Machine-learning estimates, not calculations

## NbC(100) [Fm-3m] deposited on Ag<sub>2</sub>BaGeS<sub>4</sub>(001) [I-42m]
surrogate r2SCAN+rVV10 results
remark: this method failed a lab check: work of separation
ideal work of separation (W<sub>sep</sub>): 0.8 J/m2